| formula | method | remark | energy of formation ΔEf [eV atom⁻¹] |
|---|---|---|---|
| germanium-antimony-tellurium glass (33 at.% Ge, 38 at.% Sb and 29 at.% Te) | ML-r²SCAN+rVV10 | a learned potential made the glass | 0.11 |